formula	space group	case	method	migration barrier [eV]
Zn4TeS3	P-43m	S migration by the vacancy mechanism, charge: -2, path: the easiest	ML-r²SCAN on a learned potential's paths	1.55
Mg3O2	P3m1	O migration by the interstitial mechanism, path: the easiest	ML-r²SCAN on a learned potential's paths	1.21